Values estimated by a neural network (not calculations)

Ra3Mn2TiO9 [P63/mmc]
functional: ML-r2SCAN+U
elastic constant (C11): 266 GPa

rubidium fluoride (Rb3F4) [I4/mmm]
functional: ML-r2SCAN
elastic constant (C11): 47 GPa

yttrium zinc palladium antimonide (YZnPd4Sb2) [R-3m]
functional: ML-r2SCAN
elastic constant (C11): 175 GPa

Ca5Rh2 intermetallic [C2/c]
functional: ML-r2SCAN
elastic constant (C11): 62 GPa